crystal & space group & method & Fermi-level density of states g(E$_{F}$) in the presence of SOC [per eV per atom] \\
\hline
CaZr$_{4}$Te$_{8}$ & R-3m, #166 & ML-r2SCAN+rVV10 & 0.432 \\
VPdRh$_{2}$ & I4/mmm, #139 & ML-r2SCAN & 0.90 \\
Sn$_{6}$Ir$_{9}$S$_{20}$ & Immm, #71 & ML-r2SCAN & 0.288 \\
Sr2GaBi3 & P4/mmm & ML-r2SCAN & 0.412 \\
Ag$_{5}$Mg$_{3}$F$_{12}$ & P-62m, #189 & ML-r2SCAN & 0.410 \\
monoclinic Os$_{2}$MoTiDy & C2/m & ML-r2SCAN & 0.68 \\
MgP$_{4}$Cu$_{3}$ & C2/m, #12 & ML-r2SCAN & 0.301 \\
CaAg$_{3}$Ge & I4mm, #107 & ML-r2SCAN & 0.388 \\
MgCoPtGa & F-43m, #216 & ML-r2SCAN & 0.240 \\
CaCu$_{2}$Zn$_{2}$In & P-3m1, #164 & ML-r2SCAN & 0.336 \\
monoclinic AuPd$_{8}$Te$_{2}$ & C2/m & ML-r2SCAN & 0.469 \\
Zr$_{4}$CoCu$_{3}$ & Pmm2, #25 & ML-r2SCAN & 0.70 \\
BaIn$_{2}$NiPt & P4mm, #99 & ML-r2SCAN & 0.589 \\
CuPdNb2 & P4/nmm & ML-r2SCAN+rVV10 & 0.622 \\
ThRuAsO & P4/nmm, #129 & ML-r2SCAN & 0.233 \\
Mo3Ag2Si3 & Immm & ML-r2SCAN & 0.433 \\
BaTi$_{5}$IrPd$_{3}$Au & P4/nmm, #129 & ML-r2SCAN+rVV10 & 0.73 \\
La2CaAu4Sn3 & P-4m2 & ML-r2SCAN & 0.393 \\
La22In4Sn3Pd6 & P1 & ML-r2SCAN & 0.83 \\
CaClTl & P6$_{3}$/mmc, #194 & ML-r2SCAN & 0.246 \\
CrPd$_{4}$ & I4/m, #87 & ML-r2SCAN & 1.20 \\
Y2NiZnSi2 & Pmm2 & ML-r2SCAN & 0.519 \\
MnAgFe$_{2}$ & I-4m2, #119 & ML-r2SCAN & 0.583 \\
W3PtC & Pmm2 & ML-r2SCAN & 0.451 \\